an ML model of the study of a defect (r2SCAN+rVV10, against HSE06's band edges) gives Sn_In in InSe in P6₃/mmc, no. 194 (remark: further charges may be stable) a formation energy of the defect with the Fermi level at mid-gap, under growth conditions that favour it of 0.51 eV.
ML-r²SCAN predicts that a NbRh/Si (001) stack, with interfacial S has an interfacial energy γ of -0.28 J/m².